# Output of a DFT surrogate for known or invented materials (not calculations)

1. hexagonal ZnTe(10-14) [P6_3/mmc, no. 194]: ML-r2SCAN+rVV10 E_surf 0.29 J m-2